ML-r2SCAN+rVV10 predicts that La3CrCu9Ru2Pt5 (Pm, monoclinic) has a predicted energy band gap of 0.0 eV. ML-r2SCAN meta-GGA gives YbCoAg5 (P4/mmm) a shear modulus G of 30 GPa.